At the ML-r2SCAN level, WRb$_{2}$O$_{4}$ (Pnma) shows a hydrostatic pressure coefficient of the energy gap of 138 meV/GPa. At the ML-r2SCAN level, Au$_{2}$Pb$_{2}$Hg$_{4}$Mn$_{2}$S$_{9}$ (I$\bar{4}$2m) shows a hydrostatic pressure coefficient of the energy gap of -10 meV/GPa. At the ML-r2SCAN+rVV10 level, Ga$_{2}$CaSe$_{2}$O$_{2}$ (Cccm) shows a hydrostatic pressure coefficient of the energy gap of 30 meV/GPa. At the ML-r2SCAN level, BaRhF5 (P212121) shows a hydrostatic pressure coefficient of the energy gap of 20 meV/GPa. At the ML-r2SCAN+U level, TcWCu$_{2}$O$_{6}$ (R$\bar{3}$) shows a hydrostatic pressure coefficient of the energy gap of -3 meV/GPa. At the ML-r2SCAN+rVV10 level, Rb$_{7}$CsTe$_{2}$S$_{3}$ (C2) shows a hydrostatic pressure coefficient of the energy gap of 79 meV/GPa. At the ML-r2SCAN level, IrRe$_{3}$I$_{12}$Br$_{4}$ (F$\bar{4}$3m) shows a hydrostatic pressure coefficient of the energy gap of -61 meV/GPa. According to ML-r2SCAN, WZnSiN$_{4}$ (I2$_{1}$2$_{1}$2$_{1}$) has a hydrostatic pressure coefficient of the energy gap of 3 meV/GPa. At the ML-r2SCAN+U level, MnFeV(PO4)2F2 (P-1) shows a hydrostatic pressure coefficient of the energy gap of -14 meV/GPa. According to ML-r2SCAN+rVV10, MoBS3 (P-3m1) has a hydrostatic pressure coefficient of the energy gap of -83 meV/GPa. At the ML-r2SCAN level, Pt$_{3}$Ba$_{2}$O$_{8}$ (P3m1) shows a hydrostatic pressure coefficient of the energy gap of 9 meV/GPa. At the ML-r2SCAN+rVV10 level, SrScAgSe3 (Cmcm) shows a hydrostatic pressure coefficient of the energy gap of -25 meV/GPa.